Q: What does ML-r2SCAN+rVV10 give for Cd$_2$MgAs$_2$(310) (I4$_1$/acd)?
A: The surface energy is 0.68 J/m2.

Q: What does ML-DFT (r2SCAN) give for V$_4$KO$_9$ (P4$_2$/m)?
A: The electronic permittivity is 4.11.